CaAlH<sub>5</sub> (Pbcm) / ML-r²SCAN / electronic permittivity 4.23
ordered BeTe<sub>0.6</sub>Se<sub>0.4</sub> (I-4m2), vanadium at the beryllium position, in the growth that favours it most / ML-r2SCAN with HSE06 band edges (remark: further charges may be stable) / formation energy with Fermi level in mid gap 1.30 eV
NaAlW<sub>2</sub>O<sub>8</sub> (C2/c) / ML-r2SCAN+rVV10 / estimated band gap 4.76 eV
ZnTe<sub>0.3125</sub>S<sub>0.6875</sub>/Ge, pseudomorphic on InP(001) / ML-HSE06 + spin-orbit coupling (remark: this method failed a lab check) / hole barrier from the first layer into the second -1.07 eV
amorphous Ge46Sb3Te31S20 / an ML model of a learned potential / density 4.80 g/cm³
Cu<sub>3</sub>Au(111)/orthorhombic perovskite-type LaGaO<sub>3</sub>(010) interface / ML-r2SCAN+rVV10 with HSE06 band edges / electron barrier 3.05 eV
In<sub>2</sub>SiS<sub>5</sub> (Pc) / ML-r2SCAN+rVV10 / shear modulus 17.3 GPa
ordered ZnTe<sub>0.75</sub>Se<sub>0.25</sub> (P-43m), nitrogen at the selenium position, in the growth that favours it most / ML-r2SCAN+rVV10 with HSE06 band edges (remark: further charges may be stable) / formation energy with Fermi level in mid gap 1.50 eV
K<sub>11</sub>Bi<sub>5</sub>O<sub>12</sub> (P1) / ML-r2SCAN+rVV10 / mean electron effective mass 3.1 m_e
NiP on AlSb(110) / ML-r²SCAN / interface energy 0.85 J/m²
HfRh on β-Ga2O3(100) / ML-r²SCAN / interface energy -2.92 J/m²
Ru on GaN(000-1) / ML-r2SCAN with HSE06 band edges (remark: this method failed a lab check) / electron barrier 1.31 eV
La<sub>3</sub>Lu<sub>3</sub>HfO<sub>11</sub> (I4<sub>1</sub>/acd) / ML-HSE / estimated band gap 5.35 eV
Eu<sub>2</sub>ZnSe<sub>3</sub> (Cc), (101) surface / ML-r²SCAN / surface energy 0.50 J/m2
amorphous In<sub>0.2</sub>Te<sub>0.68</sub>Se<sub>0.12</sub> / ML-r2SCAN+rVV10 (remark: a learned potential made the glass) / formation energy -0.14 eV/atom
Sr<sub>2</sub>LaAlIn<sub>2</sub>Rh<sub>3</sub> (Cm) / ML-r²SCAN / phonon-limited resistivity at 300 K 54 μΩ cm
Li4La3Si6B2Rh (P-62c) / ML-r²SCAN / bulk modulus 85 GPa
Ca<sub>2</sub>Ir<sub>4</sub>GeSi<sub>3</sub> (P-4m2) / ML-r²SCAN / bulk modulus 165 GPa
Sr<sub>3</sub>SiO<sub>5</sub>(100) with an Al(111) overlayer / ML-r2SCAN+rVV10 with HSE06 band edges (remark: this method failed a lab check) / electron barrier 2.60 eV
GaSb/In<sub>0.625</sub>Al<sub>0.375</sub>P<sub>0.6875</sub>Sb<sub>0.3125</sub>, pseudomorphic on GaP<sub>0.1875</sub>Sb<sub>0.8125</sub>(001) / ML-HSE06 + spin-orbit coupling (remark: this method failed a lab check) / hole barrier from the first layer into the second 0.72 eV
ZnSe<sub>0.6875</sub>S<sub>0.3125</sub>/Ge, pseudomorphic on AlAs(001) / ML-HSE06 + spin-orbit coupling (remark: this method failed a lab check) / electron barrier from the first layer into the second -0.10 eV
GeV<sub>2</sub>O<sub>6</sub> (C2/m), neutral oxygen vacancy defect, O-rich / ML-r2SCAN+U / formation energy 3.44 eV
LiSrInN2 (P21/c) / ML-r²SCAN / electronic permittivity by r2SCAN 6.32
Mg<sub>2</sub>As<sub>2</sub>O<sub>7</sub> (C2/m) / ML-r2SCAN+U / formation energy -2.11 eV/atom